Surrogate-model predictions

ML-r2SCAN+rVV10 gives the La(111)/Al-terminated LiAlO₂(101) interface (remark: this method failed a lab check: a work of adhesion's change between two substrates) a W_sep of 2.17 J m-2.
ML-r2SCAN+rVV10 predicts that orthorhombic ZrPtGe(001)/hexagonal CdS(101̄0) (remark: this method failed a lab check: work of separation) has a W_sep of 1.61 J m-2.